ML-r2SCAN meta-GGA gives Y4AgB14 [P4/mnc] an elastic modulus c11 of 413 GPa.